Fm-3m ScAs(100) on P42/mnm SnS2(100) was studied in ML-r2SCAN+rVV10 with HSE06 band edges (remark: this method failed a lab check), where its barrier height Φ_Bn equals -0.08 eV.
Within ML-DFT-r2SCAN, NbTiAgCaO6 (P1, no. 1) is found to have a m_h* of 4.1 m0.
Within ML-DFT-r2SCAN, Fe4CuO5 (I4/m, no. 87) is found to have a shear modulus G of 61 GPa.
Within ML-r2SCAN+rVV10 with HSE06 band edges, Zn_Li in PuBaLiS3 (Cmcm, no. 63) (defect formation energy minimized over growth conditions) (remark: further charges may be stable) is found to have a midgap formation energy of -0.11 eV.
the SrHf0.75Zr0.25O3–KTaO3 heterointerface grown on PbHf0.25Ti0.75O3(001) was studied in an ML model of a dielectric-dependent hybrid+SOC (remark: this method failed a lab check), where its band offset VBM(first layer) − VBM(second layer) equals -0.18 eV.
Within ML-r2SCANh, MnTmSe2 (P3m1, no. 156) (remark: without LO-TO splitting) is found to have a top zone-centre optical mode of 220 1/cm.
Within ML-DFT-r2SCAN, Zn4ScY6Sb (C2, no. 5) is found to have a shear modulus G of 34.8 GPa.
ZrSrLi2Se4 (P2/m, no. 10) was studied in ML-r2SCAN+rVV10, where its electron effective mass m* equals 0.46 m0.
Bi(01-12) (R-3m)/ZnSe(110) (F-43m) was studied in ML-r2SCAN+rVV10 (remark: this method failed a lab check), where its ideal work of separation equals 0.32 J/m^2.
Within ML-DFT-r2SCAN, a ScRe2 contact on Si(001) is found to have an interfacial energy per unit area (γ_int) of 0.29 J/m^2.
Within ML-r2SCAN+D3, a-Si28S72 (remark: a learned potential made the glass) is found to have a per-atom formation energy of -0.56 eV/atom.
a Ni2In3 contact on InGaP2(001) was studied in ML-r2SCAN with HSE06 band edges (remark: this method failed a lab check), where its barrier height Φ_Bn equals 0.90 eV.
Within ML-DFT-HSE06, Zn5NiO6 (Cmc2_1, no. 36) is found to have an estimated band gap of 2.29 eV.
amorphous Sn73Ge14Ga13 oxide was studied in ML-r2SCAN+rVV10 (remark: a learned potential made the glass), where its energy of formation ΔE_f equals -1.75 eV/atom.
Bi(0001) on B-ended YB2(0001) (aluminium diboride structure) was studied in ML-r2SCAN+rVV10 (remark: this method failed a lab check), where its ideal work of separation equals 1.56 J/m^2.
Within ML-DFT-r2SCAN, a film of Ta3Fe on a-Al2O3 (remark: a learned potential made the glass) is found to have a work of separation W_sep without relaxation of 3.01 J/m^2.
the (20-1) Ga3Ge2As2 surface (Cm, no. 8) was studied in ML-RPBE, where its ΔE_OH* (RPBE) equals -0.25 eV.
Within ML-DFT-HSE06, Co2In3H8 (Cm, no. 8) is found to have an estimated band gap of 0.09 eV.
La4TaAl3Ge3MoIr8 (P-3m1) was studied in ML-DFT-r2SCAN, where its bulk modulus K equals 157 GPa.
tricadmium tellurate (P2/c, no. 13) was studied in ML-DFT-HSE06, where its estimated band gap equals 2.27 eV.
Within ML-PBE0, BaSrGeSnO6 (F-43m, no. 216) is found to have a static dielectric constant ε_0 of 20.7.
Within ML-DFT-HSE06, CH6BrNO (Pbcm, no. 57) is found to have an estimated band gap of 5.90 eV.
Within ML-r2SCAN with hybrid band edges, amorphous Lu0.8Si0.2O0.97N0.42 on 4H-SiC (remark: a learned potential made the glass; this method failed a lab check) is found to have a conduction-edge offset (insulator minus the semiconductor) of 0.32 eV.
Within ML-r2SCAN+rVV10, bilayer NbTe4I (remark: this method failed a lab check) is found to have a W_sep of 0.284 J/m^2.
Within ML-r2SCAN with HSE06 band edges, v_Cu in TiCu2Se3 (C2/m, no. 12) (defect formation energy minimized over growth conditions) (remark: further charges may be stable) is found to have a midgap formation energy of 0.03 eV.
the (010) WCrLaCaO6 surface (Pc, no. 7) was studied in ML-DFT-r2SCAN, where its surface energy σ equals 1.35 J/m^2.
A single F ↔ K site swap in ZnK3Rb3F8 (R-3m, no. 166) (charge: 0) was studied in ML-DFT-r2SCAN, where its antisite pair formation energy (nearby sites) equals 2.50 eV.
Within ML-r2SCAN+U, NiTiMoO6 (P21/c) (remark: without LO-TO splitting) is found to have a top zone-centre optical mode of 871 1/cm.
Within ML-DFT-r2SCAN, v_Rh^{0} in RhAg8NiAl3 (Fm-3m, no. 225) (under rhodium-rich conditions) is found to have an energy of formation of 1.56 eV.
Within ML-r2SCAN+U, with HSE06's ε∞, Be3As2O8 (P-1, no. 2) is found to have a static dielectric constant ε_0 of 6.28.
Cu3Ga3Tl2O11 (P2_1, no. 4) was studied in ML-r2SCAN+U (remark: without LO-TO splitting), where its top zone-centre optical mode equals 700 1/cm.
Within ML-r2SCAN+rVV10, monolayer WSi2N4 on a NbSe2 electrode is found to have an ideal work of separation (unrelaxed) of 0.31 J/m^2.